Estimates, from a fitted model

compound | ML-estimated band gap [electron volts]
Eu₀.₀₃Sr₂In₀.₉₇NbO₆ | 3.64
Cr₂.₀₆S₁.₅Se₁.₅ | 0.91
NdS₆TaTi | 0.74
As₂KS₆Sb | 2.08
Sn0.17SPb0.83 | 0.76
I₂O₆Pt | 2.01
Ag₂Ga₂S₆Si (Cc, monoclinic) | 3.03
BaGe₂O₁₀PTa | 4.39
Rb5Na6(TmO2)11 | 5.87
BeC₄N₆ | 5.66
Cd4TeSe2O | 1.17
Gd₁.₉La₀.₁TiZnO₆ | 3.72
Na₀.₉₅Rb₀.₀₅EuAsS₄ | 1.73
BaCuNd₀.₁Pr₀.₉S₃ | 2.18
Cu₂GeO₄Zn | 1.80
Br₄GaMg | 4.24
Dy₃Fe₂GaO₉ | 2.20
Rb₀.₁Cs₀.₉Pb₂Br₅ | 3.60
SmMg3P3 | 1.24
LiNa2PO4 | 6.75
Mn2P3I | 0.96
CrCd2SnGeP5 | 0.71
NaV2PS10 | 1.44
Ge₀.₈₁Sn₀.₁₉ | 0.44